# Output of a DFT surrogate for materials that may not exist (not calculations)

[ML-r2SCAN+rVV10] Ca2SrAl2Sb4 in C2/m: formation energy = -0.81 eV/atom
[ML-DFT-r2SCAN] Pd in Fm-3m, dilute Cu impurity: heat of solution from its element = -0.19 eV
[ML-DFT-r2SCAN] BaY3Zn5Ag2 in C2/m: estimated band gap = 0.00 eV
[ML-r2SCAN with hybrid band edges] 1L MoSe2/a-Zn0.6Al0.4O1.2 interface (remark: a learned potential made the glass; this method failed a lab check): electron barrier = 0.86 eV
[ML-HSE06 + spin-orbit coupling] In0.5625Ga0.4375P/Cd0.375Mg0.625Se on ZnSe0.3125Te0.6875(110) (remark: this method failed a lab check): hole barrier from the first layer into the second = 1.06 eV
[ML-DFT-HSE06] SrBe2P2 in I4/mcm, interstitial P (remark: further charges may be stable): transition level above valence band (0/-1) = 0.80 eV
[ML-r2SCAN+U] BiFe(BO3)2 in R-3 (remark: without LO-TO splitting): highest zone-center phonon frequency = 1213 cm-1
[ML-DFT-r2SCAN] Ca2CoTaO6 in Fm-3m: estimated band gap = 1.84 eV
[an ML model of the study of adsorption in HSE06 (starting from r2SCAN's structures)] VMoSi2 (10-14) surface in R-3m: adsorption energy of O by HSE06 = -1.04 eV
[ML-DFT-r2SCAN] a-Si17.9Ta11.3Zr2.2O68.6 (remark: a learned potential made the glass): static dielectric constant = 7.9
[ML-r2SCAN+rVV10] C13H22O5 in P6mm: hole mass = 11.0 m_e
[ML-DFT-PBEsol] TaVB2 in Amm2: phonon-limited resistivity at 300 K = 11.5 μΩ cm
[ML-DFT (LDA)] Hf4GaAlC2 (20-21) surface in P-6m2: surface energy = 2.32 J/m2
[ML-HSE06 + spin-orbit coupling] InGaAs (In fraction 0.4375)/AlAsSb (Sb fraction 0.625) interface on InP(001) (remark: this method failed a lab check): electron barrier from the first layer into the second = 0.87 eV
[ML-DFT-r2SCAN] Zr3ZnRe5 in R-3m: bulk modulus = 240 GPa
[ML-DFT-r2SCAN] ZrCrRe3B13 in P-6m2: phonon-limited resistivity at 300 K = 17.5 μΩ cm
[ML-r2SCAN+rVV10 with HSE06 band edges] Ba2Li3CaSb3 in P-6m2, Va_Sb (remark: further charges may be stable): transition level above valence band (+1/0) = 0.95 eV
[ML-HSE06 with spin-orbit coupling] NaGdGe28Te6Se24 in Pm: estimated band gap = 0.85 eV
[ML-DFT-r2SCAN] CaAgAsO4 in Pc: formation energy = -1.83 eV/atom
[ML-r2SCAN+rVV10 with HSE06 band edges] TiW(110) [bcc (110)] deposited on InS(010), coincidence cell 4 (remark: this method failed a lab check): electron barrier = 0.67 eV
[ML-DFT-r2SCAN] amorphous SiO2/HfO2 with an oxide layer of Sn, at 3.6×10¹⁴ cations/cm² (remark: a learned potential made the glass; this method failed a lab check; the HfO2 is largely crystalline): threshold shift = -0.016 V
[ML-DFT-HSE06] Ca3(AsO4)2 in P2_1/c, N_O (remark: further charges may be stable): transition level above valence band (+1/0) = 1.57 eV
[an ML model of a learned potential] a-GeAsS (atomic ratio Ge:As:S = 6:11:83): density = 2.31 g/cm³
[ML-DFT-PBEsol] Co3Si5 in P-4n2: phonon-limited resistivity at 300 K = 28.6 μΩ cm